Properties predicted by machine learning for real and hypothetical materials (not calculations)

| formula | space group | case | theory | remark | result |
|---|---|---|---|---|---|
| monoclinic NaLiThS3 | P2_1/m | (110) slab | an ML model of the study of adsorption in HSE06+D4 (starting from r²SCAN's structures) | - | adsorption energy E_ads of OH calculated using HSE06 with the D4 dispersion correction 0.7 eV |
| amorphous Ge51Se39Te10 | - | - | ML-r²SCAN+rVV10 | a learned potential made the glass | formation energy E_f -0.1 eV per atom |
| amorphous B2O3-Al2O3-TiO2-SiO2 (molar ratio 27.6:21.6:32.8:17.9) | - | - | ML-r²SCAN+rVV10 | a learned potential made the glass | formation energy E_f -2.9 eV per atom |
| rhombohedral Hf2Zr2Zn2C3 | R-3m | (0001) slab | ML-BEEF-vdW, on RPBE's structures | - | ΔE_ads of O* (DFT, BEEF-vdW) -0.6 eV |